| formula | theory | remark | result |
|---|---|---|---|
| junction between CaZrO3 and KNbO3, pseudomorphic on SrTiO3(001) | an ML model of a dielectric-dependent hybrid with spin–orbit coupling | this method failed a lab check | barrier height for electrons going from CaZrO3 to KNbO3 -2.98 eV |
| junction between Ba0.5Sr0.5Hf0.75Ti0.25O3 and YInO3, pseudomorphic on YScO3(001) | an ML model of a dielectric-dependent hybrid with spin–orbit coupling | this method failed a lab check | barrier height for electrons going from Ba0.5Sr0.5Hf0.75Ti0.25O3 to YInO3 0.60 eV |